Estimates for ideal, clean interfaces

At the ML-r2SCAN+rVV10 level, Ta2Si(101) (CuAl2 type) with a Mg(0001) overlayer (remark: this method has passed no lab check, and failed one on pairs that react) shows a work of separation W_sep of 2.22 J/m2. According to ML-r2SCAN+rVV10, a film of HoMg(100) on SrMoO4(001) (remark: this method failed a lab check: work of separation) has a work of separation W_sep of 2.6 J/m2. According to ML-r2SCAN+rVV10, Fm-3m KF(100) on R-3 BaSnF6(01-12) has a work of separation W_sep of 0.43 J/m2. According to ML-r2SCAN+rVV10, a film of RbBr(100) on AlF3(10-14) has a work of separation W_sep of 0.3 J/m2. According to ML-r2SCAN+rVV10, a film of MgAl2O4(100) on Ba3In2O6(001) has a work of separation W_sep of 1.99 J/m2. At the ML-r2SCAN+rVV10 level, a film of CuAl(001) on NaLuS2(10-14) (remark: this method failed a lab check: work of separation) shows a work of separation W_sep of 1.01 J/m2. At the ML-r2SCAN+rVV10 level, R-3c Zr3O(0001) on R3m NiS(02-21) shows a work of separation W_sep of 4.09 J/m2. According to ML-r2SCAN+rVV10, a film of Ca(110) on Ti2GaN(0001) has a work of separation W_sep of 2.09 J/m2. At the ML-r2SCAN+rVV10 level, a film of RuO2(101) on TlInTe2(110) (remark: this method failed a lab check: work of separation) shows a work of separation W_sep of 0.95 J/m2. At the ML-r2SCAN+rVV10 level, YAlO3(100) (orthorhombic perovskite type) with an Au(001) overlayer (remark: this method failed a lab check: a work of adhesion's change between two substrates) shows a work of separation W_sep of 1.01 J/m2. According to ML-r2SCAN+rVV10, a film of LiZn(110) on Nb3Sn(110) has a work of separation W_sep of 2.91 J/m2. At the ML-r2SCAN+rVV10 level, a film of LaPt2(111) on Bi2Se3(0001) (remark: this method failed a lab check: work of separation) shows a work of separation W_sep of 1.63 J/m2. According to ML-r2SCAN+rVV10, Pnma Fe3C(010) on I-42d ZnSnAs2(110) (remark: this method failed a lab check: work of separation) has a work of separation W_sep of 2.44 J/m2. At the ML-r2SCAN+rVV10 level, a film of TiAlN2(001) [rock salt (100)] on RbSmS2(0001) (remark: this method failed a lab check: work of separation) shows a work of separation W_sep of 0.25 J/m2. According to ML-r2SCAN+rVV10, a film of ScB12(100) on rhombohedral Ga2O3(01-12) (remark: this method failed a lab check: work of separation) has a work of separation W_sep of 3.02 J/m2. According to ML-r2SCAN+rVV10, a film of InTe(100) on VP(10-10) has a work of separation W_sep of 0.97 J/m2. According to ML-r2SCAN+rVV10, a film of V3Sb(110) on Pt2Ge(10-11) has a work of separation W_sep of 5.09 J/m2. According to ML-r2SCAN+rVV10, a film of TiSi(110) on ThN(111) has a work of separation W_sep of 2.52 J/m2. At the ML-r2SCAN+rVV10 level, a film of HfW2(110) on Pt(100) shows a work of separation W_sep of 6.54 J/m2. At the ML-r2SCAN+rVV10 level, a film of BaO(100) on NaScO2(10-14) shows a work of separation W_sep of 0.64 J/m2. According to ML-r2SCAN+rVV10, I4/mcm Mo5Ge3(110) on Pnma Pt3Ge2(100) has a work of separation W_sep of 3.82 J/m2. According to ML-r2SCAN+rVV10, Fm-3m InTe(100) on I4/m Ti4O5(001) has a work of separation W_sep of 0.99 J/m2. At the ML-r2SCAN+rVV10 level, a film of TaC(100) on ScNiBi(110) (remark: this method failed a lab check: work of separation) shows a work of separation W_sep of 1.63 J/m2. According to ML-r2SCAN+rVV10, a film of cubic CdS(100) on RuS2(100) has a work of separation W_sep of 1.07 J/m2. According to ML-r2SCAN+rVV10, a film of MgB7(011) on PbSe(110) has a work of separation W_sep of 1.4 J/m2. At the ML-r2SCAN+rVV10 level, a film of cubic PbTiO3(100) on AlAs(110) shows a work of separation W_sep of 1.14 J/m2. According to ML-r2SCAN+rVV10, R-3m LiPb(01-12) on I4/mcm W5Si3(110) has a work of separation W_sep of 2.05 J/m2. According to ML-r2SCAN+rVV10, a film of V2GaC(0001) on PdHg(101) has a work of separation W_sep of 3.92 J/m2. According to ML-r2SCAN+rVV10, a film of YGe3(010) on AgLaOS(001) (remark: this method failed a lab check: work of separation) has a work of separation W_sep of 2.26 J/m2. At the ML-r2SCAN+rVV10 level, a film of Ta2Se3(10-1) on VNi3(001) shows a work of separation W_sep of 1.95 J/m2. According to ML-r2SCAN+rVV10, a film of YbPd(110) on ThIr5(11-21) has a work of separation W_sep of 3.05 J/m2. According to ML-r2SCAN+rVV10, a film of CuAl(11-2) on Ta3B2(110) has a work of separation W_sep of 4.12 J/m2.